Q: What does ML-r2SCAN+rVV10 with HSE06 band edges give for Ga(010) on LaScO3(010) (orthorhombic perovskite structure)?
A: The E_c − E_F at the interface is 2.60 eV.

Q: What does ML-r2SCAN+rVV10 with HSE06 band edges give for NaTaO₃(010) with an Ir(111) overlayer?
A: The E_c − E_F at the interface is 0.99 eV.

Q: What does ML-r2SCAN+rVV10 with HSE06 band edges give for MgO(110) with a Mo(110) overlayer?
A: The E_c − E_F at the interface is 2.58 eV.

Q: What does ML-r2SCAN+rVV10 with HSE06 band edges give for SrHfO₃(001) with a Re(0001) overlayer?
A: The E_c − E_F at the interface is 1.84 eV.

Task: estimate the ML-r2SCAN+rVV10 with HSE06 band edges result for SrF₂(110) with an AgMg(110) overlayer.
Answer: E_c − E_F at the interface 2.30 eV

Task: estimate the ML-r2SCAN+rVV10 with HSE06 band edges result for LiF(001) with an Os(0001) overlayer.
Answer: E_c − E_F at the interface 6.63 eV

Q: What does ML-r2SCAN+rVV10 with HSE06 band edges give for SrF₂(111) with an Au(111) overlayer?
A: The E_c − E_F at the interface is 4.55 eV.

Task: estimate the ML-r2SCAN+rVV10 with HSE06 band edges result for Sb(0001) on AlN(11−20) (wurtzite structure).
Answer: E_c − E_F at the interface 3.38 eV

Task: estimate the ML-r2SCAN+rVV10 with HSE06 band edges result for tetragonal zirconia-structured HfO₂(001) with a Fe(110) overlayer.
Answer: E_c − E_F at the interface 1.85 eV

Task: estimate the ML-r2SCAN+rVV10 with HSE06 band edges result for La(111) on Al2O3(100) (β-gallia structure).
Answer: E_c − E_F at the interface 1.47 eV

Task: estimate the ML-r2SCAN+rVV10 with HSE06 band edges result for Cr(110) on CaWO4(112) (scheelite structure).
Answer: E_c − E_F at the interface 1.05 eV

Task: estimate the ML-r2SCAN+rVV10 with HSE06 band edges result for Ta(110) on Nb2O5(100) (B-type pentoxide structure).
Answer: E_c − E_F at the interface 0.40 eV

Task: estimate the ML-r2SCAN+rVV10 with HSE06 band edges result for AlN(112̄0) with a Sn(100) overlayer.
Answer: E_c − E_F at the interface 2.65 eV

Q: What does ML-r2SCAN+rVV10 with HSE06 band edges give for LaOBr(001) with a TiN(001) overlayer?
A: The E_c − E_F at the interface is 0.48 eV.

Q: What does ML-r2SCAN+rVV10 with HSE06 band edges give for Li₃PO₄(110) with a Cu₃Au(111) overlayer?
A: The E_c − E_F at the interface is 4.86 eV.

Task: estimate the ML-r2SCAN+rVV10 with HSE06 band edges result for La₂SiO₅(100) with a Cu₃Au(111) overlayer.
Answer: E_c − E_F at the interface 3.01 eV

Task: estimate the ML-r2SCAN+rVV10 with HSE06 band edges result for In(101) on BaO(110) (rock salt structure).
Answer: E_c − E_F at the interface 0.39 eV

Q: What does ML-r2SCAN+rVV10 with HSE06 band edges give for Zr(0001) on ZrSiO4(101) (zircon structure)?
A: The E_c − E_F at the interface is 1.87 eV.

Task: estimate the ML-r2SCAN+rVV10 with HSE06 band edges result for Y₂SiO₅(1̄11) with a Nb(110) overlayer.
Answer: E_c − E_F at the interface 2.20 eV

Q: What does ML-r2SCAN+rVV10 with HSE06 band edges give for CeO₂(110) with an Ag(001) overlayer?
A: The E_c − E_F at the interface is 1.05 eV.

Task: estimate the ML-r2SCAN+rVV10 with HSE06 band edges result for Nb₂O₅(100) with an Au(111) overlayer.
Answer: E_c − E_F at the interface 0.48 eV

Task: estimate the ML-r2SCAN+rVV10 with HSE06 band edges result for CaCO₃(101̄4) with a Cu(001) overlayer.
Answer: E_c − E_F at the interface 3.50 eV

Q: What does ML-r2SCAN+rVV10 with HSE06 band edges give for ZnTiO₃(0001) with a Nb(110) overlayer?
A: The E_c − E_F at the interface is 0.80 eV.

Task: estimate the ML-r2SCAN+rVV10 with HSE06 band edges result for MgTiO₃(0001) with an Al₃Sc(111) overlayer.
Answer: E_c − E_F at the interface 0.88 eV